Estimated by a model fitted to DFT

compound & method & remark & interfacial work of separation [J/m²] \\
\hline
Pm-3m CoAl(110) on Fm-3m LiBr(100) & estimated r²SCAN+rVV10 & this method failed a lab check: work of separation & 0.3 \\
La$_{2}$Zr$_{2}$O$_{7}$(110)/LaFeO$_{3}$(100) interface & estimated r²SCAN+rVV10 & - & 1 \\
Fm-3m Ca(100) on P-3m1 Sc2C(0001) & estimated r²SCAN+rVV10 & - & 1.4 \\
PrHg(100)/Y$_{2}$C$_{3}$(100) interface & estimated r²SCAN+rVV10 & - & 2.4 \\
Pm-3m AuZn(111) on P63mc CdSe(0001)A & estimated r²SCAN+rVV10 & this method failed a lab check: work of separation & 1.1 \\
YMg(110)/NdPt$_{2}$(100) interface & estimated r²SCAN+rVV10 & - & 3.1 \\
CuCl(110)/V$_{2}$MoO$_{8}$(010) interface & estimated r²SCAN+rVV10 & - & 0.8 \\
Ti(10$\bar{1}$1)/Ag$_{2}$SiO$_{3}$(001) interface & estimated r²SCAN+rVV10 & this method failed a lab check: work of separation & 3.9 \\
hexagonal Co(0001)/LiBr(100) interface & estimated r²SCAN+rVV10 & this method failed a lab check: work of separation & 0.4 \\
ZrRu(110)/CuAl(001) interface & estimated r²SCAN+rVV10 & - & 3.5 \\
Pnnm FeAs2(010) on I-42m Cu2CdGeTe4(001) & estimated r²SCAN+rVV10 & - & 0.5 \\
Ni$_{2}$Ge(001)/YAlO$_{3}$(001) interface & estimated r²SCAN+rVV10 & this method failed a lab check: work of separation & 1.6 \\
Ti$_{4}$O$_{5}$(100)/KSnAs(10$\bar{1}$0) interface & estimated r²SCAN+rVV10 & this method failed a lab check: work of separation & 1 \\
TiSb$_{2}$(112)/Sc$_{3}$InN(111) interface & estimated r²SCAN+rVV10 & - & 2.5 \\
MgV$_{2}$O$_{6}$(001)/BAs(110) interface & estimated r²SCAN+rVV10 & - & 1.4 \\
Hf(0001)/Pd$_{7}$Se$_{4}$(110) interface & estimated r²SCAN+rVV10 & - & 4.2 \\
F-43m TiNiSn(110) on Pnma LaInO3(100) & estimated r²SCAN+rVV10 & - & 2.5 \\
NbB$_{2}$(10$\bar{1}$1)/Sn(100) interface & estimated r²SCAN+rVV10 & - & 1.6 \\
HfRu(100)/Nb$_{3}$Te(100) interface & estimated r²SCAN+rVV10 & - & 4.6 \\
Fm-3m CoSi2(110) on Pm-3m PrMg(100) & estimated r²SCAN+rVV10 & - & 3.1 \\
PrMg(111)/SrSb$_{2}$O$_{6}$(11$\bar{2}$0) interface & estimated r²SCAN+rVV10 & this method failed a lab check: work of separation & 3.9 \\
LiGa(111)/Mo(110) interface & estimated r²SCAN+rVV10 & - & 2.8 \\
Pbcn W2C(010) on P63/mmc Ti2AlN(0001) & estimated r²SCAN+rVV10 & - & 5.4 \\
NbAs$_{2}$(001)/Si$_{2}$N$_{2}$O(110) interface & estimated r²SCAN+rVV10 & this method failed a lab check: work of separation & 2.4 \\
Y$_{3}$Ge$_{5}$(010)/BaAg$_{5}$(11$\bar{2}$1) interface & estimated r²SCAN+rVV10 & - & 1.5 \\
YF$_{3}$(010)/CsF(100) interface & estimated r²SCAN+rVV10 & - & 0.2 \\
TbAs(100)/VB$_{2}$(10$\bar{1}$2) interface & estimated r²SCAN+rVV10 & - & 2.5 \\
Cu(001) on BaO-ended BaTiO3(001) (cubic perovskite structure) & estimated r²SCAN+rVV10 & this method failed a lab check: a work of adhesion's change between two substrates & 0.7 \\
Y$_{3}$Ge$_{5}$(001)/CrSb(10$\bar{1}$0) interface & estimated r²SCAN+rVV10 & - & 1.5 \\
NdZn(110)/SrSb$_{2}$O$_{6}$(10$\bar{1}$1) interface & estimated r²SCAN+rVV10 & this method failed a lab check: work of separation & 2.8 \\
ZrGe$_{2}$(021)/MnPt(110) interface & estimated r²SCAN+rVV10 & - & 2.8 \\
Cu$_{3}$Al(001)/Ca$_{3}$VN$_{3}$(100) interface & estimated r²SCAN+rVV10 & this method failed a lab check: work of separation & 1.2 \\